{"formula": "Mn2Al2SnO8", "sg": "P21/m", "xc": "ML-r²SCAN", "remark": "without LO-TO splitting", "top zone-centre optical mode [1/cm]": 807}
{"formula": "Li₂CaLa₂Ta₂SiO₁₂", "sg": "I4₁/acd, no. 142", "xc": "ML-r²SCAN", "remark": "without LO-TO splitting", "top zone-centre optical mode [1/cm]": 970}
{"formula": "C₁₀H₁₄N₂O₂S", "sg": "P1̄, no. 2", "xc": "ML-r²SCAN", "remark": "without LO-TO splitting", "top zone-centre optical mode [1/cm]": 3198}
{"formula": "Ni(O₂)F", "sg": "P6̄m2, no. 187", "xc": "ML-r2SCAN+U", "remark": "without LO-TO splitting", "top zone-centre optical mode [1/cm]": 1244}
{"formula": "Sc₃GaC₂", "sg": "R3̄, no. 148", "xc": "ML-r²SCAN", "remark": "without LO-TO splitting", "top zone-centre optical mode [1/cm]": 579}
{"formula": "Rb₂LiSn₄", "sg": "P6₁22, no. 178", "xc": "ML-r²SCAN", "remark": "without LO-TO splitting", "top zone-centre optical mode [1/cm]": 278}
{"formula": "GeGaSe2F", "sg": "C2/m", "xc": "ML-HSE06+D3", "remark": "without LO-TO splitting", "top zone-centre optical mode [1/cm]": 467}
{"formula": "YZn5", "sg": "P6/mmm", "xc": "ML-r²SCAN", "remark": "without LO-TO splitting", "top zone-centre optical mode [1/cm]": 244}